Surrogate-model predictions

According to surrogate hybrid DFT (HSE06), N on As's site next to interstitial Ni in zinc-blende GaAs (F-43m) has a binding energy (positive if they attract) (Fermi level at mid-gap) of 0.29 eV.
According to estimated hybrid DFT (HSE06), Ga_i migration in ZnO (q = +1) has a migration barrier of 0.79 eV.
According to ML-predicted hybrid DFT (HSE06), a Ga substitutional on Al adjacent to interstitial vanadium in AlN (remark: shallow levels aren't counted) has a transition level above valence band (0/-1) of 5.19 eV.
At the ML-predicted hybrid DFT (HSE06) level, a Li_Al-Li_i pair in α-Al2O3 shows a binding energy (positive if they attract) (between neutral defects) of 7.98 eV.
According to surrogate hybrid DFT (HSE06), Ca on La's site next to P on O's site in rhombohedral LaAlO3 (R-3c) (remark: shallow levels aren't counted) has a transition level above valence band (+6/+4) of 0.97 eV.
According to ML-estimated hybrid DFT (HSE06), N_i migration in wurtzite BeO (q = +1) has a migration barrier of 2.4 eV.
According to ML-hybrid DFT (HSE06), Re on Si's site next to Sn on Si's site in β-Si3N4 (P63/m) has a binding energy (positive if they attract) (Fermi level at the valence band's top) of 0.03 eV.
At the surrogate hybrid DFT (HSE06) level, a Ge_Cu-Hf_Cu pair in cuprite Cu2O (remark: shallow levels aren't counted) shows a transition level below conduction band (+1/0) of 0.81 eV.
At the estimated hybrid DFT (HSE06) level, Zn on B's site next to Zr on B's site in BN (F-43m) shows a binding energy (positive if they attract) (Fermi level at the valence band's top) of 0.35 eV.
According to ML-estimated hybrid DFT (HSE06), an Ag_In-Si_In pair in bixbyite In2O3 (Ia-3) (remark: shallow levels aren't counted) has a transition level above valence band (0/-1) of 1.3 eV.
At the estimated hybrid DFT (HSE06) level, a Te_O-W_Zr pair in monoclinic ZrO2 (P2_1/c) (remark: shallow levels aren't counted) shows a transition level above valence band (+8/+6) of 0.36 eV.
According to estimated hybrid DFT (HSE06), a Mn_i-Na_i pair in Si has a binding energy (positive if they attract) (Mn_i(+1) + Na_i(+1) → Mn_i–Na_i(+2)) of -0.05 eV.
At the surrogate DFT (r2SCAN) level, Ge migration by the vacancy mechanism in CdTe (F-43m) (zinc-blende, on Cd's site, paired with a vacancy of Cd, charge 0) shows a migration barrier of 1.74 eV.
At the ML-predicted hybrid DFT (HSE06) level, a defect pair of a N atom occupying an O lattice site and a K atom occupying a Ti lattice site in rutile titanium dioxide (P42/mnm, #136) (remark: shallow levels aren't counted) shows a transition level above valence band (+2/+1) of 1.74 eV.
According to surrogate DFT (r2SCAN), Ru_i migration in monoclinic HfO2 (q = 0) has a migration barrier of 2.64 eV.
At the ML-estimated DFT (r2SCAN) level, the Ti–vacancy pair moving on the Ge sublattice in Ge (q = +1) shows a migration barrier of 1.47 eV.
According to estimated hybrid DFT (HSE06), interstitial H adjacent to interstitial vanadium in 4H-SiC (remark: shallow levels aren't counted) has a transition level above valence band (0/-1) of 3.02 eV.
At the ML-hybrid DFT (HSE06) level, a Sn_In-Ta_Ga pair in ZnGaInO4 (P2/m) (an ordered alloy) shows a binding energy (positive if they attract) (between neutral defects) of -0.5 eV.
At the ML-predicted hybrid DFT (HSE06) level, a Zr_Ga-Li_i pair in β-Ga2O3 (C2/m) shows a binding energy (positive if they attract) (Fermi level at the host's own trapped hole's level) of -0.39 eV.
At the estimated hybrid DFT (HSE06) level, interstitial C next to interstitial F in HfSiO4 (I41/amd) shows a binding energy (positive if they attract) (C_i(+2) + F_i(-1) → C_i–F_i(+1)) of 2.14 eV.
At the ML-predicted hybrid DFT (HSE06) level, Sb on W's site next to interstitial W in 2H-WS2 (P63/mmc) (remark: shallow levels aren't counted) shows a transition level above valence band (+1/0) of 1.28 eV.
At the surrogate DFT (r2SCAN) level, Ta_i migration in tetragonal SnO (q = +5) shows a migration barrier of 1.4 eV.
According to ML-estimated hybrid DFT (HSE06), Ba on Hf's site next to interstitial H in HfZrO4 (Pc) (an ordered alloy) has a binding energy (positive if they attract) (Ba_Hf(-2) + H_i(-1) → Ba_Hf–H_i(-3)) of 0.49 eV.
At the ML-hybrid DFT (HSE06) level, Be on Ga's site next to Cd on Ga's site in zinc-blende GaP (F-43m) shows a binding energy (positive if they attract) (between neutral defects) of -0.29 eV.